Task: estimate the ML-r2SCAN meta-GGA result for Cu6GaAl6 (space group Immm).
Answer: imaginary part of the dielectric function at 633 nm 30

Q: What does ML-r2SCAN meta-GGA give for ScGaPtIn (space group #216)?
A: The imaginary part of the dielectric function at 633 nm is 21.

Task: estimate the ML-r2SCAN meta-GGA result for Nb3CoC (space group #63).
Answer: imaginary part of the dielectric function at 633 nm 27

Q: What does ML-r2SCAN meta-GGA give for Ta2NbB9 (space group #123)?
A: The imaginary part of the dielectric function at 633 nm is 12.